A fitted model's guesses (not first-principles results):

ML-r2SCAN+rVV10 run on Nb₅Se₄(100) [I4/m] covered by SrSe(100) [Fm3̄m] (remark: this method failed a lab check) finished: work of separation W_sep = 0.50 J m-2
ML-r²SCAN run on Ti5Si3 on GaAs(110) finished: interfacial energy per unit area (γ_int) = 0.70 J m-2
an ML model of a learned potential run on a-GaTe (atomic ratio Ga:Te = 19:81) finished: density = 5.50 g cm⁻³
ML-r2SCAN+rVV10 with HSE06 band edges run on Co₂MnSi(110) [Fm3̄m] on MgAl₂Se₄(0001) [R3̄m] (remark: this method failed a lab check) finished: electron injection barrier = 0.43 eV
ML-r²SCAN run on La₂Ni₃Cu (Fmmm, no. 69) finished: elastic shear modulus = 18.0 GPa
ML-r²SCAN run on SrBr2·2H2O (C2/c) finished: electron effective mass m* = 0.36 mₑ
ML-r2SCAN+rVV10 run on Cs₃LaCl₆(101̄) surface (C2/c, no. 15) finished: ionisation energy = 6.55 eV
ML-HSE run on a-Ta–Si–O–N (16.8 at.% Ta, 16.1 at.% Si, 53 at.% O and 14.1 at.% N) (remark: a learned potential made the glass) finished: predicted bandgap with tail states = 3.52 eV
ML-r²SCAN run on SiO₂/HfO₂ (amorphous, oxide dipole layer with Zr/U = 75/25) (remark: a learned potential made the glass; this method failed a lab check; the HfO2 is largely crystalline) finished: change in threshold voltage = -0.145 V
ML-r²SCAN run on YC₂ on a Si(001) substrate, with segregated Sc finished: interfacial energy per unit area (γ_int) = 0.00 J m-2
ML-r2SCAN with HSE06's shift run on a-Si₂S₃ (remark: a learned potential made the glass; this method failed a lab check) finished: predicted optical band gap (Tauc) = 3.03 eV
ML-r2SCAN with HSE06 band edges run on SrV₂O₆ (strontium metavanadate) (P3̄1m, no. 162), lithium-on-strontium substitution (remark: further charges may be stable) finished: (0/−) acceptor level above the valence band = 0.70 eV
ML-HSE run on ScOBr (R3m), (01-18) surface, from the bulk band edges finished: ionisation energy = 7.44 eV
ML-HSE run on Bi2SnO5 (Cmc21), Sn vacancy (remark: further charges may be stable) finished: (+/0) donor level above the valence band = 0.86 eV
ML-BEEF-vdW, on RPBE's structures run on Mn₃Te(111) surface (P1̄, no. 2) finished: ΔE_ads of O* (DFT, BEEF-vdW) = -0.92 eV
ML-r²SCAN run on La₃TmGe₂ (Immm, no. 71) finished: plasma frequency = 2.37 eV